ZnF2 (P42/mnm) by ML-r2SCAN shifted to the HSE06 gap -> refractive index at 589 nm (across c) 1.50
Fe3N6O24V2W (R3) by ML-r2SCAN+U -> distance to the next valence band of its spin 0.017 eV
Ag4Au2Ca2La (C2/m) by ML-r2SCAN -> bulk over shear modulus 3.48
BLaP2Pd (P4/nmm) by ML-r2SCAN -> density 6.22 g/cm³